Learned estimates of DFT results (not calculations):

| Compound | Method | Remark | Mass density [g cm⁻³] |
|---|---|---|---|
| silicon-tellurium-selenium-sulfur glass (19 at.% Si, 24 at.% Te, 27 at.% Se and 30 at.% S) | ML-r2SCAN+rVV10 | a learned potential made the glass | 3.6 |
| amorphous Si47Sn37Te16 oxide | ML-r2SCAN+rVV10 | a learned potential made the glass | 4.2 |
| germanium-antimony-selenium-sulfur glass (18 at.% Ge, 21 at.% Sb, 11 at.% Se and 50 at.% S) | ML-r2SCAN+rVV10 | a learned potential made the glass | 3.7 |
| glassy nickel-zirconium-aluminum-boron (49 at.% Ni, 22 at.% Zr, 8 at.% Al and 21 at.% B) | ML-r²SCAN | a learned potential made the glass | 7.2 |
| Si17.8Lu10.5Mg8.5Al3.6O47.6N11.9 glass | ML-r2SCAN+rVV10 | a learned potential made the glass | 4.7 |
| amorphous Sb51Mo49 oxide | ML-r2SCAN+rVV10 | a learned potential made the glass | 5.2 |
| amorphous W90B10 | ML-r²SCAN | a learned potential made the glass | 16.6 |
| B23.6K6.6Si6.6Al4.5O58.7 glass | ML-r2SCAN+rVV10 | a learned potential made the glass | 2.1 |
| Si16.7Hf11Ge5.7O66.7 glass | ML-r2SCAN+rVV10 | a learned potential made the glass | 4.5 |
| gallium-tellurium-sulfur glass (25 at.% Ga, 41 at.% Te and 34 at.% S) | ML-r2SCAN+rVV10 | a learned potential made the glass | 4.6 |
| glassy cobalt-silicon-boron (63 at.% Co, 12 at.% Si and 25 at.% B) | ML-r²SCAN | a learned potential made the glass | 7.6 |
| amorphous Zr66Si24Ge10 oxide | ML-r2SCAN+rVV10 | a learned potential made the glass | 4.6 |
| Si18.8Ba8.6Pb6Ta4.1O62.5 glass | ML-r2SCAN+rVV10 | a learned potential made the glass | 4.9 |
| Y26.1Hf8.1Al4.2O61.6 glass | ML-r2SCAN+rVV10 | a learned potential made the glass | 5.9 |
| Si14.8Ti14.8Ta3.3O67.2 glass | ML-r2SCAN+rVV10 | a learned potential made the glass | 3.4 |
| zinc-tellurium glass (7 at.% Zn and 93 at.% Te) | ML-r2SCAN+rVV10 | a learned potential made the glass | 5.7 |